Crystal	Space group	Functional	Result
GeRu<sub>3</sub>	Pm-3m, no. 221	ML-DFT-r2SCAN	imaginary part of the interband dielectric function at 1 eV 56.0
AlH<sub>18</sub>Pr<sub>3</sub>Zn<sub>3</sub>	Cc, no. 9	ML-r2SCAN+SOC	VB spin splitting 1.89 meV